ML estimates for known or invented materials:

Task: estimate the ML-r2SCAN with HSE06 band edges result for Li replacing Be in orthorhombic BeSnAsP (#24) (in the growth that favours it most) (remark: further charges may be stable).
Answer: formation energy with Fermi level in mid gap 0.66 eV

Task: estimate the ML-r2SCAN+rVV10 result for amorphous silicon boron oxynitride (Si0.74B0.26O1.654N0.144) (remark: a learned potential made the glass).
Answer: density 2.16 g/cm³

Q: What does ML-DFT (r2SCAN) give for La5Al2Sn5 (C2/m)?
A: The plasma frequency is 2.14 eV.

Task: estimate the ML-r2SCAN+rVV10 with HSE06 band edges result for Fm-3m lead fluoride (110) grown on P-421m barium trisulfide (101).
Answer: valence offset (film less substrate) -2.29 eV

Task: estimate the ML-r2SCAN with HSE06 band edges result for O vacancy in Ba7Hf(BO3)6 (R-3) (in the growth that favours it most) (remark: further charges may be stable).
Answer: formation energy with Fermi level in mid gap 1.15 eV

Q: What does ML-r2SCAN+U and HSE06 give for triclinic Mg2NpSb7O24 (#1)?
A: The electronic permittivity is 4.01.

Q: What does ML-r2SCAN+rVV10 give for the P63/mmc magnesium (0001)/I-42d zinc cyanamide (110) interface (remark: this method failed a lab check)?
A: The work of separation is 0.69 J/m².

Task: estimate the ML-DFT (r2SCAN) result for amorphous Ge0.45Se0.4Te0.15 (remark: a learned potential made the glass).
Answer: static dielectric constant 20.6

Task: estimate the ML-r2SCAN+rVV10 result for the P63/mmc hafnium (0001)/R-3m antimony telluride (0001) interface (remark: this method failed a lab check).
Answer: work of separation 2.09 J/m²

Q: What does ML-DFT (r2SCAN) give for monoclinic lanthanum yttrium aluminum nitride (LaY7Al24N32) (#8)?
A: The mean lattice thermal conductivity with one isotope of each element at 300 K by the Boltzmann equation in r2SCAN is 16.9 W/(m K).

Q: What does an ML model of a dielectric-dependent hybrid + SOC give for the BiSc0.5Lu0.5O3/Ba0.5Pb0.5Zr0.75Ge0.25O3 heterojunction on AgNbO3(001) (remark: this method failed a lab check)?
A: The hole barrier from the first layer into the second is 0.43 eV.

Task: estimate the ML-DFT (r2SCAN) result for a Cd3Ga/zirconia stack (remark: a learned potential made the glass; this method failed a lab check).
Answer: effective work function 3.89 eV